Machine-learning estimates, not calculations

crystal	functional	remark	result
Fd-3m Si (110)/Pnma GdAlO3 (001)	ML-r2SCAN+rVV10	-	ideal work of separation (W_sep) 2.1 J m-2
P-3m1 SrMg2N2 (0001)/R-3 BiI3 (0001)	ML-r2SCAN+rVV10	-	ideal work of separation (W_sep) 0.34 J m-2
Cmc21 MoP2 (010)/C2/m Ni3Sn4 (100)	ML-r2SCAN+rVV10	-	ideal work of separation (W_sep) 2.48 J m-2
P6322 Ni3N (10-11)/P-6m2 MoP (10-11)	ML-r2SCAN+rVV10	-	ideal work of separation (W_sep) 4.94 J m-2
Fddd TiGe2 (111)/Pnma Ir2Si (001)	ML-r2SCAN+rVV10	-	ideal work of separation (W_sep) 3.36 J m-2
Fd-3m SrPd2 (110)/R-3m NaRhO2 (0001)	ML-r2SCAN+rVV10	this method failed a lab check: work of separation	ideal work of separation (W_sep) 1.2 J m-2
P4132 Nb3Al2C (100)/Pnma Sr3SiO (010)	ML-r2SCAN+rVV10	this method failed a lab check: work of separation	ideal work of separation (W_sep) 2.04 J m-2
Re (0001)/orthorhombic perovskite-type LaInO3 (100) interface	ML-r2SCAN+rVV10	this method failed a lab check: a work of adhesion's change between two substrates	separation work 2.14 J m-2
P63/mmc Mg (0001)/I4/mcm Ni2B (211)	ML-r2SCAN+rVV10	-	ideal work of separation (W_sep) 2.89 J m-2
I41/amd WB (001)/P6/mmm NdGa2 (0001)	ML-r2SCAN+rVV10	-	ideal work of separation (W_sep) 3.42 J m-2
Fm-3m ZrB12 (111)/Im-3m Cs (100)	ML-r2SCAN+rVV10	-	ideal work of separation (W_sep) 1.2 J m-2
R-3m Ba3As2O8 (0001)/I4/mmm Ba3In2O6 (001)	ML-r2SCAN+rVV10	-	ideal work of separation (W_sep) 0.65 J m-2
Fm-3m InTe (100)/P4/mmm MnPt (110)	ML-r2SCAN+rVV10	-	ideal work of separation (W_sep) 1.77 J m-2
Fm-3m Ni (100)/Pm-3m SrMg (111)	ML-r2SCAN+rVV10	-	ideal work of separation (W_sep) 2.7 J m-2
P-3m1 NiTe2 (0001)/P4mm BaTiO3 (100)	ML-r2SCAN+rVV10	this method failed a lab check: work of separation	ideal work of separation (W_sep) 0.46 J m-2
Pm-3m VRh3 (111)/P6/mmm SrPd5 (10-10)	ML-r2SCAN+rVV10	-	ideal work of separation (W_sep) 3.83 J m-2